Rough figures, taken from calculations and perturbed at random

rutile titanium dioxide (space group #136), Nb_Ti-Vac_Ti by approximate HSE06 hybrid DFT (remark: sensitive to the host's soft mode) -> E_bind ((Nb_Ti-Vac_Ti)[3−] from Nb_Ti[+] + Vac_Ti[4−], positive means attraction) 0.17 eV
monoclinic zirconium dioxide, Hf_Zr-Si_Zr by approximate HSE06 hybrid DFT -> E_bind ((Hf_Zr-Si_Zr)[0] from Hf_Zr[0] + Si_Zr[0], positive means attraction) -0.13 eV
cubic yttria, F_O-F_O by approximate HSE06 hybrid DFT -> E_bind (neutral defects, positive means attraction) 0.52 eV
monoclinic hafnia, Sr_Hf-W_Hf by approximate HSE06 hybrid DFT (remark: the host may rearrange around Sr_Hf–W_Hf(+2); the host may rearrange around Sr_Hf(+2)) -> E_bind (Fermi level at the host's own trapped hole's level, positive means attraction) -0.21 eV
4H-silicon carbide, Coᵢ migration, q=+1, unpaired electrons: 2 by approximate r2SCAN meta-GGA -> barrier to migration along the (0 0 1) plane 1.52 eV
rutile GeO2 (space group P42/mnm), F on O's site next to a vacancy of Ge by approximate HSE06 hybrid DFT (remark: F_O–v_Ge(+2) can rearrange into a lower defect; the host may rearrange around F_O–v_Ge(+2); a lower state of F_O–v_Ge(+2) may be missing; F_O–v_Ge(+1) can rearrange into a lower defect; the host may rearrange around F_O–v_Ge(+1); F_O–v_Ge can rearrange into a lower defect) -> E(2+/+) - E_VBM 0.75 eV
wurtzite beryllium oxide, Sᵢ migration, q=-2 by approximate HSE06 hybrid DFT -> energy barrier for three-dimensional migration 3.55 eV
zirconium silicate (ZrSiO₄) (space group #141), Vac_O-Vac_Zr by approximate HSE06 hybrid DFT (remark: the host may rearrange around v_Zr(0)) -> E_bind (neutral defects, positive means attraction) 7.21 eV
h-boron nitride, Al_B-Si_B by approximate HSE06 hybrid DFT -> E(+/0) - E_VBM 3.16 eV
magnesium oxide (MgO), Mnᵢ migration, q=+2, unpaired electrons: 5 by approximate r2SCAN meta-GGA -> energy barrier for three-dimensional migration 0.69 eV
cadmium telluride (CdTe), Oᵢ migration, q=0 by approximate r2SCAN meta-GGA -> energy barrier for three-dimensional migration 1.38 eV
alpha-aluminum oxide (space group #167), point defect C_Al by approximate HSE06 hybrid DFT -> E(2+/+) - E_VBM 0.88 eV